Properties predicted by machine learning for known or invented materials (not calculations)

## Sc5Co4Si10 (space group P4/mbm)
ML-DFT-r2SCAN results
characteristic Debye temperature Θ: 577 K

## trigonal SrNb$_3$Cu$_4$Te$_{18}$Pd$_9$ (space group P-3m1, #164)
ML-r2SCAN+rVV10 results
characteristic Debye temperature Θ: 187 K

## YWSn (space group P3m1)
ML-DFT-r2SCAN results
characteristic Debye temperature Θ: 272 K

## monoclinic Ag$_2$SnSe$_3$ (space group Cc, #9)
ML-DFT-r2SCAN results
characteristic Debye temperature Θ: 148 K

## trigonal CaAl$_2$Zn$_3$Ir$_2$ (space group P3$_1$21, #152)
ML-DFT-r2SCAN results
characteristic Debye temperature Θ: 292 K

## hexagonal Zr$_4$SbAsN$_2$ (space group P-6m2, #187)
ML-DFT-r2SCAN results
characteristic Debye temperature Θ: 439 K

## PZn3In (space group I4mm)
ML-DFT-r2SCAN results
characteristic Debye temperature Θ: 260 K

## tetragonal Pt$_6$GaSn (space group P4/mmm, #123)
ML-DFT-r2SCAN results
characteristic Debye temperature Θ: 271 K

## orthorhombic BaTm$_3$Cu$_2$PO$_{10}$ (space group Cmm2, #35)
ML-DFT-r2SCAN results
characteristic Debye temperature Θ: 413 K

## UTe2Br6 (space group P-1)
ML-r2SCAN+rVV10 results
characteristic Debye temperature Θ: 112 K

## trigonal TiNi$_6$Sn$_8$Mo$_3$Rh$_2$ (space group P3m1, #156)
ML-DFT-r2SCAN results
characteristic Debye temperature Θ: 351 K

## Al2Cr8Ni2Ir (space group I4/m)
ML-DFT-r2SCAN results
characteristic Debye temperature Θ: 502 K

## rhombohedral Zr$_2$HfAl$_3$ (space group R-3m, #166)
ML-DFT-r2SCAN results
characteristic Debye temperature Θ: 456 K

## Ho2Fe6Ni6N7 (space group Cm)
ML-DFT-r2SCAN results
characteristic Debye temperature Θ: 473 K

## cubic GaGeMoIr (space group P2$_1$3, #198)
ML-DFT-r2SCAN results
characteristic Debye temperature Θ: 375 K

## tetragonal Ti$_5$CrMn$_4$ (space group P4/mmm, #123)
ML-DFT-r2SCAN results
characteristic Debye temperature Θ: 398 K